According to ML-r²SCAN+rVV10, Gd₇Ni₂Te₂ (space group Imm2) has a mean sound velocity vm of 2.0 km/s.

At the ML-r²SCAN level, MgScAlS₄ (space group Imma) shows an estimated rate of change of the minimum vertical gap with the natural logarithm of volume of 1.2 eV.

According to ML-r²SCAN, NbMnPtAl (space group F4̄3m) has a reflectance dip wavelength of 557 nm.

According to ML-r²SCAN+rVV10 with HSE06 band edges, Pnma TiSi(001) on C2/m AlWO4(20-1) (remark: this method failed a lab check) has a p-type Schottky barrier height of 2.1 eV.